Machine-learning estimates, not calculations

According to estimated HSE06, a single O interstitial paired with the In-on-Hf substitution at nearest-neighbour distance in monoclinic HfO2 has a neutral-state association energy of 0.9 eV.

At the ML-estimated HSE06 level, a complex of In replacing a C atom and P substituting for C in 4H-SiC in P63mc shows a binding energy (positive if they attract) (In_C(+2) + P_C(+1) → In_C–P_C(+3)) of -0.62 eV.

At the ML-predicted HSE06 level, a nearest-neighbor pair of a Mn atom at an interstitial site and Zn at a Si site in silicon shows a binding energy (positive if they attract) (between neutral defects) of 2.65 eV.

According to ML-predicted HSE06, N on the O sublattice adjacent to the Sn-on-Al substitution in α-Al2O3 has a complex binding energy for total charge +4 of -1.12 eV.